## Mg$_{6}$Ta$_{3}$Co$_{8}$Cu$_{10}$Ni$_{8}$ (R3m)
ML-r2SCAN meta-GGA results
mean sound speed: 3.16 km/s

## HgPd2F11 (P-1)
ML-r2SCAN meta-GGA results
mean sound speed: 1.86 km/s

## Ba$_{2}$Hf$_{3}$O$_{8}$ (C2/m)
ML-r2SCAN meta-GGA results
mean sound speed: 2.66 km/s

## YBaFe$_{4}$In$_{2}$ (R$\bar{3}$m)
ML-r2SCAN meta-GGA results
mean sound speed: 2.31 km/s

## Sr$_{3}$Cd$_{4}$Ga$_{4}$ (Immm)
ML-r2SCAN meta-GGA results
mean sound speed: 2.35 km/s

## Sr$_{2}$Pt$_{3}$Zn$_{6}$ (P$\bar{6}$2m)
ML-r2SCAN meta-GGA results
mean sound speed: 1.90 km/s

## Nb6Si (Cmcm)
ML-r2SCAN meta-GGA results
mean sound speed: 2.96 km/s

## YZrO$_{2}$N (Ibca)
ML-r2SCAN meta-GGA results
mean sound speed: 4.54 km/s

## CoInSn$_{2}$ (Imm2)
ML-r2SCAN meta-GGA results
mean sound speed: 2.35 km/s

## CuMg(SeO3)2 (P21/c)
ML-r2SCAN meta-GGA results
mean sound speed: 3.23 km/s

## Sc$_{5}$Cu$_{3}$ (P4/mmm)
ML-r2SCAN meta-GGA results
mean sound speed: 3.37 km/s

## C$_{5}$H$_{12}$N$_{2}$S (C2/c)
ML-r²SCAN+rVV10 results
mean sound speed: 2.31 km/s